Neural-network predictions for real and hypothetical materials.

At the ML-HSE06+SOC level, the InAs/In$_{0.25}$Ga$_{0.75}$As$_{0.25}$Sb$_{0.75}$ heterojunction on a (001) AlSb substrate (remark: this method failed a lab check) shows an electron barrier from the first layer into the second of 0.50 eV. According to ML-r²SCAN, Mg$_3$MnAl$_2$VFe$_8$ [No. 119] has a plasma frequency of 2.83 eV.